# Approximate values from a learned model for possibly hypothetical materials

| formula | symmetry | case | theory | remark | result |
|---|---|---|---|---|---|
| Zr2CuB4 | Cmcm | Cu–B exchange defect, charge: 0 | ML-r2SCAN | - | energy required to interchange two atoms on nearby lattice sites 2.15 eV |
| a-(SnO₂)₀.₆₈₂(B₂O₃)₀.₁₃₃(ZrO₂)₀.₁₆₂(Ga₂O₃)₀.₀₂₃ | - | - | ML-r2SCAN | a learned potential made the glass | static dielectric constant 13.4 |